A machine-learned model estimated all of the following values to approximate the stated functional; they are not calculations or measurements. Some random noise has been added.

Surrogate DFT (r2SCAN) puts the interface segregation energy (referenced to the dopant inside the semiconductor, negative if the best interface site attracts it) for one boron atom in place of a host Ge atom at the plane of contact between Al and Ge(111) (remark: an idealized interface) at about -0.61 eV.
Within the surrogate DFT (r2SCAN) approximation, the minimum segregation energy (interface minus semiconductor interior, at the most favourable site) for the Mg_Si substitutional defect in the interfacial region of Mo2C/SiGe(001) (remark: an idealized interface) takes the value about -2.00 eV.
The energy of segregation (dopant at the optimal interface site minus dopant in the semiconductor) that surrogate DFT (r2SCAN) assigns to an extra titanium atom between lattice sites sitting between the Pb film and the Si(111) surface (remark: an idealized interface) is -0.8 eV.
System: a single copper interstitial at the interface of Si(111) with an overlayer of Sr (fcc) (remark: an idealized interface); functional: surrogate DFT (r2SCAN); segregation energy: about -2.00 eV.
The surrogate DFT (r2SCAN) value of the interface segregation energy for the Mg_Si substitutional defect at the interface between Gd (hcp) and SiGe(110) (remark: an idealized interface) is -1.6 eV.
Note that the surrogate DFT (r2SCAN) segregation energy for one ruthenium atom in an interstitial position at an interface site in the Lu5Si3/Si(001) stack (remark: an idealized interface) is about -2.66 eV.
The surrogate DFT (r2SCAN) functional places the interfacial segregation energy (energy at the preferred interface site, taking the semiconductor interior as zero) for an interface between NiP3 and Si(110) containing an interstitial titanium atom (remark: an idealized interface) at -2.2 eV.
Property: dopant segregation energy (best interface site relative to the semiconductor interior, negative if the interface is preferred); system: the Al/Si(110) heterointerface hosting a single tellurium atom replacing Si (remark: an idealized interface); surrogate DFT (r2SCAN) value: -2.7 eV.
For a system consisting of the H_i defect at the interface of Al0.8Y0.2O1.5 on Ge(001) (remark: an idealized interface; a learned potential made the glass), the surrogate DFT (r2SCAN) segregation energy per atom (most stable interface position minus a position inside the semiconductor) is -1.9 eV.
For the zirconium interstitial in the interfacial region of Li/Ge(110) (remark: an idealized interface), the surrogate DFT (r2SCAN) energy of segregation (dopant at the optimal interface site minus dopant in the semiconductor) is -2.2 eV.
